Estimates, from a fitted model

Each compound, then its ML-estimated fundamental gap [eV]
Na0.5K0.5TbSe2: 2.85
SiV4Se8: 0.36
La0.1Nd1.9Te3: 0.96
Li0.5Cs0.5NiO2: 1.01
Cu4TePbF10: 2.77
Rb3Y3Ga2O9: 4.80
CsLuSiS4: 3.72
Eu0.85Sr0.15ErCuS3: 1.95
H9C2IN1.99Li0.01: 4.41
Sn0.7Ca0.3S: 1.27
Si1.5Ge0.5In2O7: 4.79
GaS0.97Te0.03: 2.50
RbCd0.99Zn0.01B3O6: 4.12
Ag3CsSe5Sm2: 1.72
Rb2VTlO4 [Fddd]: 3.40
Rb2Sn0.93In0.2I5.8: 1.20
KCrTe2: 0.81
Ca4GeSb4: 0.74
Sn0.85Si0.15Te: 0.41
ZnCd2CuO4: 1.95
EuNi3S4: 0.77
Ba2YAlS5: 3.49
Sr2Zn2Ga2S2O5: 3.69
Ga1.96Al0.04O3: 5.00
FeB(SeO3)3: 2.92
Ag3P0.25As0.75S4 [Pmn21]: 1.84
Nd2MnNiO6: 1.47
IrI3: 1.47
GaAs0.71P0.29: 1.77
Ba2SrMg3P4: 1.75
InP0.89Sb0.11: 1.09
Rb2Zr6O13: 5.08